formula & symmetry & theory & E$_{coh}$ with spin-orbit coupling [eV atom⁻¹] \\
\hline
triclinic CuInICl$_3$ & P1, no. 1 & ML-r²SCAN+rVV10 & 2.89 \\
monoclinic Na$_2$TlBi$_3$S$_6$ & C2/m, no. 12 & ML-r2SCAN & 2.82 \\
tetragonal Ca$_7$Bi$_3$N$_2$ & I4/mmm, no. 139 & ML-r²SCAN+rVV10 & 3.75 \\
tetragonal ZrNbC$_6$ & P4/mmm, no. 123 & ML-r2SCAN & 7.00 \\
tetragonal LiTeI$_4$ & I$\bar{4}$m2, no. 119 & ML-r²SCAN+rVV10 & 1.97 \\
AlTi$_3$N$_2$ MAX phase & - & ML-r2SCAN & 6.05 \\
monoclinic CoAuO$_4$ & P2/m, no. 10 & ML-r²SCAN+rVV10 & 3.82 \\
monoclinic Ba$_6$TeO$_2$S$_3$ & C2/m, no. 12 & ML-r²SCAN+rVV10 & 4.97 \\
monoclinic Th$_3$ZnGe$_4$SO$_{18}$ & Cc, no. 9 & ML-r2SCAN & 5.71 \\
orthorhombic Rb$_5$Pt$_6$Zn & Cmmm, no. 65 & ML-r2SCAN & 3.09 \\
CoCr4Se8 & R-3m & ML-r2SCAN & 3.58 \\
orthorhombic Sr$_2$NiPtAl$_4$ & Amm2, no. 38 & ML-r2SCAN & 4.14 \\
orthorhombic ScIrSi$_4$ & Pmn2$_1$, no. 31 & ML-r2SCAN & 5.39 \\
Ir5Ga2 & R-3m & ML-r2SCAN & 5.53 \\
monoclinic CuZn$_6$Al$_2$ & C2/m, no. 12 & ML-r2SCAN & 2.24 \\
orthorhombic Ta$_8$Nb$_{10}$AgAu & Pmn2$_1$, no. 31 & ML-r2SCAN & 6.52 \\